BaSnxGe1−xO3 (x = 0.5)/BiScO3, coherently strained to (001)-oriented CaZr0.25Hf0.75O3
functional: an ML model of a dielectric-dependent hybrid + spin-orbit coupling
remark: this method failed a lab check
band offset CBM(second layer) − CBM(first layer): 2.5 eV